README: all listed values are machine-learned estimates of what the stated method would give and should not be cited as calculations or measurements. Some random noise has been added.

The surrogate r2SCAN meta-GGA segregation energy (final minus initial energy as the dopant leaves the semiconductor interior for the best interface site) for a single magnesium atom replacing Ge at the Nb/Ge(111) interface (remark: an idealized interface) is -2.20 eV.
Using surrogate r2SCAN meta-GGA, we find that the relaxed interfacial work of separation for the Cu(111)/IrO$_{2}$(101) boundary decorated with carbon at a coverage of 1/4 ML (remark: not checked against measurements) is 1.4 J/m2.
Within the surrogate r2SCAN meta-GGA approximation, the film-substrate work of separation (including relaxation, with the impurity remaining on the surface where it is more stable) for Cu(111) bonded to TeO$_{2}$(101) with boron at 1/3 monolayer coverage in between (remark: not checked against measurements) takes the value 0.0 J/m2.
With exchange and correlation described by surrogate r2SCAN meta-GGA, the segregation energy (dopant energy at the best interface site minus that inside the semiconductor) for the N_i defect at the junction of ZrNi$_{2}$Si$_{2}$ and Si(001) (remark: an idealized interface) is -2.4 eV.
Estimated impurity-modified work of separation for Bi(0001) on NiSi(210) with a sheet density of 1.0e15 boron atoms per cm² trapped beneath the film (remark: not checked against measurements) (surrogate r2SCAN meta-GGA): 0.36 J/m2.
We consider a vacancy decorated with three P on adjacent substitutional sites in α-Ge with an interstitial vanadium atom attached, for which the surrogate HSE06 hybrid DFT neutral-interstitial binding energy is 3.8 eV.
Going by surrogate r2SCAN meta-GGA, the relaxed adhesion energy (work per area to split the interface, minimized over which surface keeps the impurity) for a layer of Ag(001) on a substrate of Mo$_{2}$N(001) with 1 ML of fluorine sandwiched between them (remark: not checked against measurements) should be 1.1 J/m2.
Going by surrogate HSE06 hybrid DFT, the pair binding energy for neutral defects (energy released on pairing) for vanadium in an interstitial position complexed with O-site N in orthorhombic hafnium oxide (Pca2$_1$) should be 4.4 eV.
Question: For the HfGa$_{3}$ (relaxed from COD 1522705)/Si(110) heterointerface hosting a single carbon interstitial (remark: an idealized interface), what is the segregation energy (final minus initial energy as the dopant leaves the semiconductor interior for the best interface site) in surrogate r2SCAN meta-GGA? Answer: -2.5 eV.
Surrogate r2SCAN meta-GGA dopant segregation energy (best interface site relative to the semiconductor interior, negative if the interface is preferred) for an interstitial silver atom at the plane of contact between Al$_{0.8}$Y$_{0.2}$O$_{1.5}$ and Ge(001) (remark: an idealized interface; a learned potential made the glass): -1.21 eV.
At the surrogate HSE06 hybrid DFT level, the association energy (> 0 is attractive) for neutral defects for the P_{Ge}-Sc_{Si} associate in zinc-blende Si0.5Ge0.5 (ordered alloy structure) is about 2.11 eV.
The predicted pairing energy for neutral defects (energy cost of separating the pair) for the Sb_{O}-Sc_{In} associate in bixbyite In2O3 (No. 206), using surrogate HSE06 hybrid DFT, is about -0.6 eV.
